Machine-learning estimates for known or invented materials:

| formula | symmetry | system | functional | remark | result |
|---|---|---|---|---|---|
| Nb13Y9.3W7.8O69.9 glass | - | - | ML-r²SCAN+rVV10 | a learned potential made the glass | Young's modulus 63 GPa |
| MgGa2/3C-SiC(001) Schottky junction | - | - | ML-r²SCAN with HSE06 band edges | this method failed a lab check | electron barrier 0.38 eV |
| SrAu2F8 | P21/c | (11-2) surface, from the bulk band edges | ML-DFT-r2SCAN | - | ionization potential 9.04 eV |
| La4SnBiN | #63 | (041) slab | ML-r²SCAN+rVV10 | - | work function 2.69 eV |
| RaSe2S2F26 | #82 | - | ML-r²SCAN+rVV10 | - | hole mass 31.7 m_e |
| Ta4FeSe10 | #8 | - | ML-r²SCAN+rVV10 | - | plasma frequency 1.22 eV |
| LuAl3O6 | #14 | - | ML-DFT-HSE06 | - | estimated band gap 6.73 eV |
| WTi on an amorphous SiO2 substrate | - | - | ML-DFT-r2SCAN | a learned potential made the glass; this method failed a lab check | effective work function 3.83 eV |
| GaP3N6 | #15 | (100) slab | ML-r²SCAN+rVV10 | - | ionization potential 6.59 eV |
| Fe3IrSb8 | #10 | (110) slab | ML-RPBE | - | adsorption energy of O by RPBE 0.86 eV |
| LaTiF6·2H2O | #14 | - | ML-DFT-HSE06 | - | estimated band gap 3.43 eV |
| tungsten-silicon-phosphorus glass (81 at.% W, 9 at.% Si and 10 at.% P) | - | - | ML-DFT-r2SCAN | a learned potential made the glass | density 16.40 g/cm³ |